Crystal, Space group, Case, Method, Remark, Result
Nb₂Sr₃Ba₇O₂₁, P4/mmm, -, ML-r²SCAN, -, heat of formation -2.55 eV per atom
Sr2SnO4, Cmce, "O migration by the vacancy mechanism, charge: -2, path: the easiest", ML-r²SCAN on a learned potential's paths, -, diffusion barrier 0.46 eV
Os(0001)/LaAlO₃(11−20) interface, -, -, ML-r²SCAN+rVV10, this method failed a lab check, work of separation W_sep 1.44 J m-2
Ga₂Al₆Sc₃Y₉Te₈, P4mm, -, ML-r²SCAN+rVV10, -, unscreened plasma frequency 2.63 eV
ReCa₂C₂(210) surface, Pnma, -, ML-r²SCAN, -, workfunction 2.98 eV
AgCuS₄, P2/c, -, ML-r²SCAN, -, optical dielectric constant 15.4
Zn4Sb3Te, Fm-3m, -, ML-r²SCAN+rVV10, -, estimated E_gap 0.00 eV
MoRh3 on AlN(000-1), -, -, ML-r²SCAN with HSE06 band edges, this method failed a lab check, n-type barrier height 2.64 eV